A fitted model's guesses for materials that may not exist (not first-principles results)

We ran ML-r2SCAN on rhombohedral In₄LaRh₂Sr [No. 160] and found that its smallest principal Drude plasma energy ħω_p is 2.7 eV.
We ran ML-r2SCAN on tetragonal Co₂H₂Pt₁₁Rb [No. 139] and found that its smallest principal Drude plasma energy ħω_p is 2.2 eV.
When orthorhombic Ca₃Nb₆Zn₅ [No. 71] is calculated with ML-r2SCAN, the smallest principal Drude plasma energy ħω_p is 1.6 eV.
We ran ML-r2SCAN on orthorhombic Pd₃Th₄Zn [No. 25] and found that its smallest principal Drude plasma energy ħω_p is 2.9 eV.
We ran ML-r2SCAN on Y2As6Pd5Au5 [Cmcm] and found that its smallest principal Drude plasma energy ħω_p is 2.3 eV.
When monoclinic AgSb₂Sr₂ [No. 12] is calculated with ML-r2SCAN, the smallest principal Drude plasma energy ħω_p is 0.6 eV.
We ran ML-r2SCAN on tetragonal BaGaRhSn₂ [No. 119] and found that its smallest principal Drude plasma energy ħω_p is 3.3 eV.
When Ba2Pd4GaSb3 [P-4m2] is calculated with ML-r2SCAN, the smallest principal Drude plasma energy ħω_p is 2.9 eV.